These calculated values have been blurred a little, so none is exact

| Crystal | System | Theory | Remark | Binding energy (positive if they attract) (Si_Hf(-2) + Sr_Hf(-2) → Si_Hf–Sr_Hf(-4)) [eV] |
|---|---|---|---|---|
| baddeleyite-type HfO2 | nearest-neighbor pair of substitutional strontium on the hafnium sublattice and silicon on the hafnium site | approximate HSE06 | some electrons of Si_Hf–Sr_Hf(-4) may be the host's own; some electrons of Si_Hf(-2) may be the host's own | -0.22 |